Estimates, from a fitted model

For each compound: ML-estimated formation enthalpy [eV/atom]; ML-estimated total thermal conductivity [W/(m K)]
Na₃PO₄: -2.5 2.47
Ge3W5: 0.03 8.8
NaFe₄ClO₁₀: -1.4 3.75
Sb₁₂SnO₂₀: -1.5 1.55
YSmO₃: -3.9 2.53
KP₂HO₆: -2.3 1.56
MgW₄: 0.13 34.9
K2P2H2O5 (C2/c): -2.0 1.58